Q: What does ML-HSE06 on a learned potential's paths give for Se_i diffusion in cubic ordered Hg0.125Mg0.875Se in F-43m, cubic (path: the easiest)?
A: The migration energy is 0.51 eV.

Q: What does ML-r2SCAN+U give for monoclinic O8PdPr2Ru3 in Pm, monoclinic (remark: without LO-TO splitting)?
A: The highest Γ-point phonon frequency is 640 cm^-1.

Q: What does ML-r2SCAN+rVV10 give for rhombohedral Cl8CsYZn2 in R-3, rhombohedral?
A: The estimated VBM–CBM gap is 4.96 eV.

Task: estimate the ML-r2SCAN+rVV10 with HSE06 band edges result for B1 KF(100)/columbite-type CaNb2O6(010).
Answer: VBO (KF − CaNb2O6) -1.75 eV

Q: What does ML-r2SCAN+rVV10 give for Rb2TiSe2S4 in R-3?
A: The estimated VBM–CBM gap is 0.98 eV.

Task: estimate the ML-HSE06 hybrid DFT result for Co on Zn's site in Ag2ZnSiS4 in Pmn21 (remark: further charges may be stable).
Answer: (0/-) level relative to the valence band maximum 2.06 eV

Q: What does ML-r2SCAN+rVV10 with HSE06 band edges give for P63mc GaN(10-10) on Immm LiC(101)?
A: The VBO (GaN − LiC) is 1.55 eV.

Task: estimate the ML-r2SCAN meta-GGA result for a WB2/InAs(100) Schottky contact.
Answer: interfacial energy 1.83 J m⁻²

Task: estimate the ML-r2SCAN meta-GGA result for MgBi2B30Se33 in P1 (remark: without LO-TO splitting).
Answer: highest Γ-point phonon frequency 1039 cm^-1

Task: estimate the ML-r2SCAN meta-GGA result for the (11-21) surface plane of hexagonal Si6Tm2Y in P6/mmm, hexagonal.
Answer: work function φ 4.04 eV

Q: What does ML-r2SCAN meta-GGA give for orthorhombic Al5Ir3Y2 in Ibam, orthorhombic?
A: The bulk modulus B is 139 GPa.

Q: What does an ML model of a dielectric-dependent hybrid with spin–orbit coupling give for the β-Al0.25In0.25Ga1.5O3–β-Al1.25In0.5Ga0.25O3 heterointerface grown on β-Al0.25Ga1.75O3(010) (remark: this method failed a lab check)?
A: The CBO (β-Al1.25In0.5Ga0.25O3 − β-Al0.25In0.25Ga1.5O3) is 0.39 eV.

Task: estimate the ML-r2SCAN+rVV10 with HSE06 band edges result for HfTe2/monolayer HfSe2 (remark: this method failed a lab check).
Answer: n-type barrier height 0.26 eV

Task: estimate the ML-HSE06 with spin–orbit coupling result for the MgxZn1−xO (x = 0.25)–InxGa1−xN (x = 0.0625) heterointerface grown on Mg0.125Zn0.875O(10−10) (remark: this method failed a lab check).
Answer: CBO (In0.0625Ga0.9375N − Mg0.25Zn0.75O) -0.16 eV

Q: What does ML-r2SCAN+rVV10 give for a Cu(111) coating on YTaO4(010) (remark: this method failed a lab check)?
A: The work of separation W_sep is 0.63 J m⁻².

Task: estimate the ML-r2SCAN meta-GGA result for monoclinic CoGeZr2 in P21/m, monoclinic.
Answer: formation enthalpy -0.57 eV/atom

Q: What does ML-r2SCAN, from the Fermi surface give for tetragonal Ga5Ti4V in P4/mmm, tetragonal?
A: The ⟨ω_p⟩ is 3.77 eV.

Task: estimate the ML-r2SCAN meta-GGA result for a Zr3Cu4Si2/H-terminated diamond(111) Schottky contact.
Answer: interfacial energy 0.79 J m⁻²

Q: What does an ML model of a dielectric-dependent hybrid with spin–orbit coupling give for the AgNbO3–SrHfO3 heterointerface grown on Ba0.5Ca0.5Hf0.75Ge0.25O3(001) (remark: this method failed a lab check)?
A: The CBO (SrHfO3 − AgNbO3) is 2.96 eV.

Q: What does ML-HSE06 with spin–orbit coupling give for GaAs0.6875P0.3125/In0.0625Al0.9375P0.6875Sb0.3125 on AlAs0.875P0.125(001) (remark: this method failed a lab check)?
A: The VBO (GaAs0.6875P0.3125 − In0.0625Al0.9375P0.6875Sb0.3125) is 0.00 eV.

Q: What does ML-r2SCAN+rVV10 give for a-Ta2O5–Bi2O3–TiO2 (50.4 mol% Ta2O5, 23.5 mol% Bi2O3, 26.1 mol% TiO2) (remark: a learned potential made the glass)?
A: The formation energy per atom (E_form) is -2.73 eV/atom.

Task: estimate the ML-HSE06 hybrid DFT result for the (2 0 -1) surface plane of monoclinic Bi4RbSe7 in C2/m, monoclinic (from the bulk band edges).
Answer: valence band maximum below the vacuum level 4.91 eV

Task: estimate the ML-r2SCAN meta-GGA result for the (1 5 0) surface plane of orthorhombic InPdSi2 in Cmcm, orthorhombic.
Answer: work function φ 4.40 eV

Task: estimate the ML-HSE06 hybrid DFT result for monoclinic AsBi3Te3 in Pm, monoclinic.
Answer: estimated VBM–CBM gap 0.25 eV